Predictions of a model fitted to DFT for possibly hypothetical materials.

compound	space group	system	theory	remark	result
amorphous SiO2/HfO2 with an oxide layer of 75% Lu and 25% Mg	-	-	ML-r2SCAN meta-GGA	a learned potential made the glass; this method failed a lab check; the HfO2 is largely crystalline	threshold-voltage change (ΔVTH) -0.26 V
orthorhombic BaPb3S4	Cmmm	-	ML-r2SCAN+rVV10, without spin-orbit coupling, averaged at 300 K, over all directions	-	avg. mh* 0.23 m₀
AlGaN2(10-10) contacted by yttrium monosilicide	-	-	ML-r2SCAN meta-GGA	-	specific interfacial energy 0.8 J/m²
Hf3Sn on amorphous HfO2 with 7 O/nm² between them	-	-	ML-r2SCAN meta-GGA	a learned potential made the glass; this method failed a lab check	effective metal work function 3.6 eV
a-La-Si-Mg-O-N (cation ratio La:Si:Mg = 48:43:9, N/(N+O) = 0.1)	-	-	ML-r2SCAN meta-GGA	a learned potential made the glass	estimated band gap including tail states 3.8 eV
(401)-oriented monoclinic Mg2Nb2O7 surface	C2/m	-	ML-r2SCAN meta-GGA	-	ionization potential 7.7 eV
Na(110) on SrMoO4(001) (scheelite structure)	-	-	ML-r2SCAN+rVV10 with HSE06 band edges	-	φBn 0.3 eV
Os	P63/mmc	dilute Sc solute	ML-r2SCAN meta-GGA	-	ΔH_sol (elemental solute reference) 0.2 eV
fcc Cu	-	dilute-limit Zn incorporation	ML-r2SCAN meta-GGA	-	ΔH_sol (elemental solute reference) -0.3 eV
rhombohedral Ca3P2	R-3c	S_P, at the allowed chemical potentials that minimize its formation energy	ML-r2SCAN+rVV10 with HSE06 band edges	further charges may be stable	defect formation energy at mid-gap 0.1 eV
film of cubic iron rhodium (100) on tetragonal molybdenum trioxide (001)	-	-	ML-r2SCAN+rVV10	this method failed a lab check	ideal work of separation 2.0 J/m²
amorphous Ti57Nb37Cr6 oxide	-	-	ML-r2SCAN+rVV10	a learned potential made the glass	formation energy relative to the pure elements -3.1 eV atom⁻¹
non-crystalline Fe57In34Ni9	-	-	ML-r2SCAN meta-GGA	a learned potential made the glass	density 8.0 g/cm^3
perovskite TbCrO3	-	-	ML-r2SCAN+U	-	shear modulus G 107 GPa
CsUO3Br	P21/m	-	ML-r2SCAN meta-GGA	-	effective mass of electrons 28 m₀
orthorhombic CuSbAsS	Pmn2_1	-	ML-r2SCAN meta-GGA	-	shear modulus G 21 GPa